Predictions of a model fitted to DFT for materials that may not exist.

- LaCu2BiSi (No. 139): ML-r2SCAN plasma frequency along the direction where it is lowest 2.6 eV
- Na2As2S5 (No. 217): ML-r2SCAN lattice vibrational free energy at 100 K 30 meV atom⁻¹
- Cu4H6C8BrN19 (No. 146): ML-r²SCAN+rVV10 hole density-of-states effective mass 14 m0
- Co(VO3)2 (No. 4), at 300 K: ML-r2SCAN volumetric heat capacity at constant volume 2.8 MJ/(m³ K)
- Mg3SrTi5O14 (No. 150): ML-r2SCAN infrared intensity sum 31975 km/mol
- Cs2ThBr4Cl2 (No. 12): ML-r2SCAN electronic band gap at the r2SCAN level without SOC 4.6 eV
- Zr2Pd9In (P4/mmm): ML-r2SCAN interband ε2 at 2 eV 42
- La3CuBiSe7 (No. 173), antimony at the bismuth position, in the growth that favours it most: ML-r²SCAN+rVV10 with HSE06 band edges (remark: further charges may be stable) formation energy at the VBM for charge state 0 0.1 eV